Surrogate-model predictions

estimated DFT-HSE06 gives C-site Bi adjacent to Si-site vanadium in 4H-SiC (remark: shallow levels aren't counted) a (2+/+) level relative to the valence band maximum of 0.8 eV.